# Surrogate-model predictions for known or invented materials (not first-principles results)

AlGeTe (P3m1) was studied in ML-HSE, where its optical dielectric constant equals 9. Within ML-HSE, MgIn9Ga4F23 (P2_12_12_1, no. 19) is found to have an optical dielectric constant of 3.3.